Output of a DFT surrogate (not simulated directly):

ML-r2SCAN with HSE06 band edges gives N on O's site in Sc3O3(VO4) (R3m) (in the growth that favours it most) (remark: further charges may be stable) a defect formation energy E^f for a mid-gap Fermi level of 2.76 eV.

ML-r2SCAN+rVV10 with HSE06 band edges predicts that V(Si) in SiO (R3m) (growth conditions giving the lowest defect formation energy) (remark: further charges may be stable) has a defect formation energy E^f for a mid-gap Fermi level of 1.71 eV.

ML-r2SCAN with HSE06 band edges gives N on S's site in RuS2 (Pa-3) (in the growth that favours it most) (remark: further charges may be stable) a defect formation energy E^f for a mid-gap Fermi level of 3.14 eV.

ML-r2SCAN with HSE06 band edges gives V(Al) in Ce2Al7B21Br3O43 (P2_1/c) (growth conditions giving the lowest defect formation energy) (remark: further charges may be stable) a defect formation energy E^f for a mid-gap Fermi level of 1.13 eV.

an ML model of the study of a defect (r2SCAN, against HSE06's band edges) predicts that Fe(Ga) in GaN (P6_3mc) (remark: further charges may be stable) has a defect formation energy at mid-gap under the most favorable growth conditions of 1.33 eV.

ML-r2SCAN with HSE06 band edges gives interstitial O in LuTaO4 (I41/a) (in the growth that favours it most) (remark: further charges may be stable) a defect formation energy E^f for a mid-gap Fermi level of 1.91 eV.

an ML model of the study of a defect (r2SCAN+rVV10, against HSE06's band edges) predicts that Mg on In's site in CdIn2SnAs4 (I-42m) (remark: further charges may be stable) has a defect formation energy at mid-gap under the most favorable growth conditions of 0.59 eV.

an ML model of the study of a defect (r2SCAN+rVV10, against HSE06's band edges) gives interstitial F in SiSe2 (R-3m) (remark: further charges may be stable) a defect formation energy at mid-gap under the most favorable growth conditions of 1.39 eV.

ML-r2SCAN+rVV10 with HSE06 band edges gives In on Cd's site in Cd4TeSe3 (Pmm2) (in the growth that favours it most) (remark: further charges may be stable) a defect formation energy E^f for a mid-gap Fermi level of -0.34 eV.

ML-r2SCAN+rVV10 with HSE06 band edges gives interstitial F in Ba2AsF7 (C2/c) (in the growth that favours it most) (remark: further charges may be stable) a defect formation energy E^f for a mid-gap Fermi level of -0.24 eV.

ML-r2SCAN with HSE06 band edges gives Al(Si) in BeCdSi2P4 (I-4) (growth conditions giving the lowest defect formation energy) (remark: further charges may be stable) a defect formation energy E^f for a mid-gap Fermi level of 0.21 eV.

ML-r2SCAN with HSE06 band edges predicts that H(i) in Be5Te3Se2 (I-4m2) (growth conditions giving the lowest defect formation energy) (remark: further charges may be stable) has a defect formation energy E^f for a mid-gap Fermi level of 1.85 eV.

ML-r2SCAN with HSE06 band edges gives F on O's site in Ba5Pt2O9 (P321) (in the growth that favours it most) (remark: further charges may be stable) a defect formation energy E^f for a mid-gap Fermi level of 1.46 eV.

an ML model of the study of a defect (r2SCAN, against HSE06's band edges) gives interstitial H in Ca2Ga2O5 (Pnma) (remark: further charges may be stable) a defect formation energy at mid-gap under the most favorable growth conditions of 0.66 eV.

an ML model of the study of a defect (r2SCAN, against HSE06's band edges) gives Ni on Sb's site in LaMo2SbO9 (C2/c) (remark: further charges may be stable) a defect formation energy at mid-gap under the most favorable growth conditions of 1.92 eV.

ML-r2SCAN+rVV10 with HSE06 band edges predicts that La(Bi) in LaBi3Se6 (P2_1/m) (growth conditions giving the lowest defect formation energy) (remark: further charges may be stable) has a defect formation energy E^f for a mid-gap Fermi level of 0.16 eV.

an ML model of the study of a defect (r2SCAN, against HSE06's band edges, with one trapped carrier's self-interaction removed) predicts that In(Zn) in ZnTe (R3m) (remark: further charges may be stable) has a defect formation energy at mid-gap under the most favorable growth conditions of 0.55 eV.

an ML model of the study of a defect (r2SCAN+rVV10, against HSE06's band edges) gives H(i) in ZnInAsSe (R3m) (remark: further charges may be stable) a defect formation energy at mid-gap under the most favorable growth conditions of 1.51 eV.

ML-r2SCAN with HSE06 band edges gives Cd(Zn) in CdZn4Te5 (I-4m2) (growth conditions giving the lowest defect formation energy) (remark: further charges may be stable) a defect formation energy E^f for a mid-gap Fermi level of 0.02 eV.

ML-r2SCAN+rVV10 with HSE06 band edges gives In on As's site in InAsS3 (Pnma) (in the growth that favours it most) (remark: further charges may be stable) a defect formation energy E^f for a mid-gap Fermi level of 0.41 eV.

ML-r2SCAN with HSE06 band edges gives As on Se's site in ZnSe (F-43m) (in the growth that favours it most) (remark: further charges may be stable) a defect formation energy E^f for a mid-gap Fermi level of 0.52 eV.

ML-r2SCAN with HSE06 band edges gives F on O's site in Cu2SO3 (P21/c) (in the growth that favours it most) (remark: further charges may be stable) a defect formation energy E^f for a mid-gap Fermi level of 1.18 eV.

ML-r2SCAN with HSE06 band edges gives H(i) in Cl4C (R-3m) (growth conditions giving the lowest defect formation energy) (remark: further charges may be stable) a defect formation energy E^f for a mid-gap Fermi level of 1.77 eV.

ML-r2SCAN+rVV10 with HSE06 band edges predicts that Mg(Cu) in La3CuGeSe7 (P6_3) (growth conditions giving the lowest defect formation energy) (remark: further charges may be stable) has a defect formation energy E^f for a mid-gap Fermi level of 0.46 eV.

an ML model of the study of a defect (r2SCAN, against HSE06's band edges, with one trapped carrier's self-interaction removed) gives Ru(V) in ScVO4 (I4_1/amd) (remark: further charges may be stable) a defect formation energy at mid-gap under the most favorable growth conditions of 1.55 eV.

an ML model of the study of a defect (r2SCAN, against HSE06's band edges) predicts that Pt on Fe's site in FeTe2 (Pnnm) (remark: further charges may be stable) has a defect formation energy at mid-gap under the most favorable growth conditions of 0.99 eV.

ML-r2SCAN+rVV10 with HSE06 band edges gives Te(Hg) in HgCdTe2 (P3m1) (growth conditions giving the lowest defect formation energy) (remark: further charges may be stable) a defect formation energy E^f for a mid-gap Fermi level of 1.31 eV.

ML-r2SCAN with HSE06 band edges gives Al(i) in argyrodite Ag8GeS6 (growth conditions giving the lowest defect formation energy) (remark: further charges may be stable) a defect formation energy E^f for a mid-gap Fermi level of 1.92 eV.

ML-r2SCAN with HSE06 band edges gives interstitial H in InGa3N4 (P3m1) (in the growth that favours it most) (remark: further charges may be stable) a defect formation energy E^f for a mid-gap Fermi level of 0.92 eV.

ML-r2SCAN+rVV10 with HSE06 band edges gives W(Se) in CdSeWO6 (P-42_1m) (growth conditions giving the lowest defect formation energy) (remark: further charges may be stable) a defect formation energy E^f for a mid-gap Fermi level of 2.21 eV.

ML-r2SCAN+rVV10 with HSE06 band edges predicts that Si on B's site in AlBSb2 (P63mc) (in the growth that favours it most) (remark: further charges may be stable) has a defect formation energy E^f for a mid-gap Fermi level of 1.27 eV.

ML-r2SCAN with HSE06 band edges predicts that F(Se) in Ba2B4Se13 (P2_1/c) (growth conditions giving the lowest defect formation energy) (remark: further charges may be stable) has a defect formation energy E^f for a mid-gap Fermi level of 0.99 eV.